Formula & Symmetry & Method & Remark & Result \\
\hline
a-Cu74Ta20Zr6 & - & ML-r2SCAN meta-GGA & a learned potential made the glass; the modulus is about 15% above a fully relaxed glass's & modulus of elasticity in tension 105 GPa \\
In27P26N & F-43m & ML-r2SCAN+rVV10 & - & predicted VBM–CBM gap 0.56 eV \\